Machine-learning estimates, not calculations

monoclinic HfO2, Sn substituting for Hf in the first coordination shell of Be at a site normally held by Hf
functional: ML-estimated HSE06
remark: shallow levels aren't counted
energy of the +1/0 transition above the valence band top: 0.73 eV